Output of a DFT surrogate for materials that may not exist (not calculations).

1. W₂B(001) [I4/mcm] deposited on CaZn₂Sb₂(0001) [P3̄m1]: ML-r2SCAN+rVV10 (remark: this method failed a lab check) work of separation (WoS) 2.5 J/m^2
2. YZn(111) [Pm3̄m] deposited on SrTe(100) [Fm3̄m]: ML-r2SCAN+rVV10 (remark: this method failed a lab check) work of separation (WoS) 0.9 J/m^2